ML estimates:

Within ML-r²SCAN+SOC, Ac2SbH3 [C2/m, monoclinic] is found to have a SOC-induced spin-splitting parameter α (conduction band) of 0.000 eV Å. Within ML-r²SCAN+SOC, Cs2TlSb3Br12 [P6_522, hexagonal] is found to have a SOC-induced spin-splitting parameter α (conduction band) of 0.188 eV Å. Within ML-r²SCAN+SOC, KBa4(PO4)3 [R3c] is found to have a SOC-induced spin-splitting parameter α (conduction band) of 0.061 eV Å. potassium yttrium carbonate [C2/c, monoclinic] was studied in ML-r²SCAN+SOC, where its SOC-induced spin-splitting parameter α (conduction band) equals 0.000 eV Å. Within ML-r²SCAN+SOC, Ag3LiBe2I8 [P2_1/c, monoclinic] is found to have a SOC-induced spin-splitting parameter α (conduction band) of 0.000 eV Å. Ra2TeSe [R-3m, rhombohedral] was studied in ML-r²SCAN+SOC, where its SOC-induced spin-splitting parameter α (conduction band) equals 0.000 eV Å. Within ML-r²SCAN+SOC, Sr3LaInO6 [R-3c, rhombohedral] is found to have a SOC-induced spin-splitting parameter α (conduction band) of 0.000 eV Å. Within ML-r²SCAN+SOC, HfZrB2P2O10 [P6_3/mmc, hexagonal] is found to have a SOC-induced spin-splitting parameter α (conduction band) of 0.000 eV Å. BaCu2F8 [P-1] was studied in ML-r²SCAN+SOC, where its SOC-induced spin-splitting parameter α (conduction band) equals 0.000 eV Å. Within ML-r²SCAN+SOC, GeTi2O6 [C2/c, monoclinic] is found to have a SOC-induced spin-splitting parameter α (conduction band) of 0.000 eV Å. CaCuF5 [C2/c, monoclinic] was studied in ML-r²SCAN+SOC, where its SOC-induced spin-splitting parameter α (conduction band) equals 0.000 eV Å. Li4Mg4Ni3H24Ir [P1, triclinic] was studied in ML-r²SCAN+SOC, where its SOC-induced spin-splitting parameter α (conduction band) equals 0.087 eV Å. Within ML-r²SCAN+SOC, CaAgScS3 [C2/m, monoclinic] is found to have a SOC-induced spin-splitting parameter α (conduction band) of 0.000 eV Å. Within ML-r²SCAN+SOC, RaSr4U3O14 [Cmce, orthorhombic] is found to have a SOC-induced spin-splitting parameter α (conduction band) of 0.000 eV Å. Within ML-r²SCAN+SOC, ScTaCo2Sb2 [P-1, triclinic] is found to have a SOC-induced spin-splitting parameter α (conduction band) of 0.100 eV Å. Pr3Sb2H3O6 [C2/c, monoclinic] was studied in ML-r²SCAN+SOC, where its SOC-induced spin-splitting parameter α (conduction band) equals 0.000 eV Å. Within ML-r²SCAN+SOC, KPB2S2 [C2/c, monoclinic] is found to have a SOC-induced spin-splitting parameter α (conduction band) of 0.000 eV Å. CsGeClF2 [P2_1/m, monoclinic] was studied in ML-r²SCAN+SOC, where its SOC-induced spin-splitting parameter α (conduction band) equals 0.000 eV Å. Within ML-r²SCAN+SOC, RbNF6 [R-3m] is found to have a SOC-induced spin-splitting parameter α (conduction band) of 0.000 eV Å. CaAu2F8 [Pnnm, orthorhombic] was studied in ML-r²SCAN+SOC, where its SOC-induced spin-splitting parameter α (conduction band) equals 0.000 eV Å. Si(AsF6)Cl [C2] was studied in ML-r²SCAN+SOC, where its SOC-induced spin-splitting parameter α (conduction band) equals 0.119 eV Å. PtGa8O8 [Fm-3m, cubic] was studied in ML-r²SCAN+SOC, where its SOC-induced spin-splitting parameter α (conduction band) equals 0.000 eV Å. Within ML-r²SCAN+SOC, K7Rb10CuGe4N14 [Pnma, orthorhombic] is found to have a SOC-induced spin-splitting parameter α (conduction band) of 0.000 eV Å. Within ML-r²SCAN+SOC, RuV2O5 [Pc] is found to have a SOC-induced spin-splitting parameter α (conduction band) of 0.090 eV Å.